# Properties predicted by machine learning (not calculations)

* CrAlPd4 (space group P4/mmm): ML-r²SCAN density of states at the Fermi energy 0.477 per eV per atom
* Pt8TeS2 (space group C2/m): ML-r²SCAN interband ε_2 at 1 eV 42.4
* Rb4Zr2Se2Br2O3 (space group I4/mmm): ML-r2SCAN+rVV10 shifted to the HSE06 gap ordinary-ray index of refraction at a wavelength of 589 nm 2.15
* Zr2Nb (space group P6/mmm): ML-r²SCAN interband ε_2 at 3 eV 17.9
* CsKCd2Sb2 (space group P-3m1): ML-r2SCAN+rVV10 predicted smallest direct gap including spin–orbit coupling (SOC) 0.36 eV
* As16Te3 (space group R-3m): ML-r2SCAN+rVV10 Debye sound velocity v_D 2.36 km/s
* Ca2(PO4)3 (space group R-3): ML-HSE06 predicted min. direct gap 1.32 eV
* K4AlFe3Te4O4 (space group P-1): ML-r2SCAN+rVV10 shifted to the HSE06 gap photon energy hν at the 1 per micron onset of direct absorption 1.91 eV
* LaCoCuGe2 (space group I-4m2): ML-r²SCAN spectral reflectance R(λ) at 633 nm 47.3 %
* AgCu2GaSe4 (space group I-42m): ML-r2SCAN+rVV10 Poisson's ratio (μ) 0.421
* La3B3H18C2N10 (space group Pbcm): ML-r2SCAN+SOC spin splitting of the valence band 0.00 meV
* YNi4Si (space group Cmmm): ML-r²SCAN lattice vibrational free energy at 200 K 21.2 meV atom⁻¹